Estimates, from a fitted model

Columns: ML-estimated fundamental band gap [eV]; ML-estimated thermal conductivity [W/(cm K)]; ML-estimated bulk modulus K [GPa]; ML-estimated polycrystalline shear modulus [GPa]; ML-estimated linear thermal expansion coefficient [10⁻⁶/K]
zirconium iron oxide (ZrFe$_{2}$O$_{5}$): 2.0 0.062 181 77 9.0
LuMn1.2Fe0.8O4: 1.4 0.0435 141 59 7.2
Na$_{4}$Te$_{11}$O$_{24}$: 3.6 0.0146 36.8 20.9 20.4
Pr$_{2}$Fe$_{2}$S$_{1.6}$Se$_{0.4}$O$_{3}$: 1.5 0.0219 98 47.7 11.0
lanthanum yttrium selenide (La$_{3}$YSe$_{6}$): 1.4 0.0103 67 30.1 13.5
LaTe0.95Se0.05Cl: 1.7 0.0111 58 28.2 16.4
chromium iridium sulfide (Cr$_{2}$Ir$_{3}$S$_{9}$): 1.1 0.067 122 71 8.0
K$_{3}$B$_{3}$H$_{2}$O$_{7}$: 6.4 0.0180 31.9 16.6 27.3
S$_{0.8}$O$_{0.2}$: 2.7 0.0238 9.3 6.5 26.3
Sb0.8Bi0.2I3: 1.9 0.00375 11.2 6.9 29.9
bismuth boride (Bi$_{0.06}$B$_{0.94}$): 1.3 0.373 174 148 6.3
GdTe$_{2}$Ag: 1.1 0.0088 43.8 21.2 14.1
Na3PdCl5: 1.9 0.0125 19.1 9.2 37.6
NaGd$_{3}$GeS$_{7}$ (#173): 2.8 0.0102 66 31.5 12.3
potassium lanthanum tin telluride (KLaSnTe$_{4}$): 1.2 0.0067 16.9 9.3 21.2
zinc cadmium tin arsenide (Zn$_{0.7}$Cd$_{0.3}$SnAs$_{2}$): 0.53 0.0322 61 30.6 6.7
YbTe$_{0.95}$S$_{0.05}$: 1.6 0.0179 46.3 27.8 15.7
Eu$_{2}$SnS$_{3.8}$O$_{0.2}$: 1.7 0.0118 45.8 22.1 13.0
lithium sodium tantalum oxide (Li$_{0.294}$Na$_{0.006}$TaO$_{2}$): 0.71 0.0401 180 84 9.1
LiAl$_{3}$Te$_{8}$O$_{21}$ (#190): 4.2 0.0150 46.9 30.5 13.6
NaInS1.03Se0.97 (R-3m): 2.6 0.0164 46.6 26.0 18.9
Cs3Cr2P3S12: 1.7 0.0094 18.3 10.2 21.0
cesium hexafluoroosmate(IV): 2.0 0.0109 19.6 9.8 26.2
Sb$_{0.42}$Bi$_{0.58}$SBr: 1.9 0.0073 25.6 12.8 22.0